Predictions of a model fitted to DFT for materials that may not exist (not calculations).

We ran ML-r²SCAN+rVV10 on disodium selenide (Na2Se) (space group Fm-3m, No. 225) (calculated at 300 K) and found that its median mean free path of heat-carrying phonons is 19.5 nm.
When BaCa3Ge2 (space group Pmc21, No. 26) (calculated at 300 K) is calculated with ML-r²SCAN, the median mean free path of heat-carrying phonons is 15.8 nm.
We ran ML-r²SCAN+rVV10 on SbSe2 (space group Cm, No. 8) (calculated at 300 K) and found that its median mean free path of heat-carrying phonons is 13.4 nm.
We ran ML-r²SCAN+rVV10 on Ga4GeSb2S (space group I-42m, No. 121) (calculated at 300 K) and found that its median mean free path of heat-carrying phonons is 96 nm.
We ran ML-r²SCAN+rVV10 on AcBi3S6 (space group P21/m, No. 11) (calculated at 300 K) and found that its median mean free path of heat-carrying phonons is 24.4 nm.
We ran ML-r²SCAN on AuScO2 (space group R-3m) (at 300 K) and found that its median mean free path of heat-carrying phonons is 42 nm.
We ran ML-r²SCAN+rVV10 on OsW2Te4 (space group P-1) (at 300 K) and found that its median mean free path of heat-carrying phonons is 124 nm.
When RaGd2PdO5 (space group P4/mbm, No. 127) (calculated at 300 K) is calculated with ML-r²SCAN, the median mean free path of heat-carrying phonons is 12.0 nm.